Estimates, from a fitted model

Each compound, then its ML-estimated band gap E_g [eV]
lanthanum indium oxide (La₁.₇In₀.₃O₃): 4.86
rubidium dysprosium zinc sulfide (RbDyZnS₃): 3.27
indium(I) fluoride (space group Cmcm, no. 63): 1.84
tin manganese telluride (Sn₀.₉₅Mn₀.₀₅Te): 0.24
strontium iron silver oxide (Sr₀.₂₅FeAg₀.₇₅O₂.₉₇₉): 0.12
GaCuTe₁.₉Se₀.₁: 1.26
Ba1.724H2.447Cl0.85Br0.15: 3.21
La₀.₂Nd₅.₈S₄N₃Cl: 2.12
lithium indium telluride (Li₆In₄Te₉): 1.95
Zn0.44Hg0.56Se: 0.72
BiCa₃S₃F₃: 1.84
AlAs0.87Sb0.13: 1.86
Na₀.₀₈Ag₀.₉₂InGeS₄: 2.58
calcium tungsten molybdenum oxide (CaW₀.₆₁Mo₀.₃₉O₄): 4.38
SrGdTlTe₂.₉₄Se₀.₀₆: 1.55
RhPS4: 1.65
Mo₃Rb₂S₃O₁₆: 3.00
CdCu2GeSe3.67S0.33: 1.33
N₂₂Y₁₃: 1.55
FePCl₂CH₅O₂: 2.95
Nd0.4Al0.6V2IO9: 2.71
Ge₇In₃Se₂₀Ag₃: 1.73
Sr₀.₉Sn₀.₁Se₀.₈Te₀.₂: 2.56
InN₄As₁.₅H₄.₅: 3.40